compound, symmetry, functional, "ε″ (interband, 0.5 eV)"
GaAuSr₂P, P2₁/m, ML-r2SCAN+rVV10, 14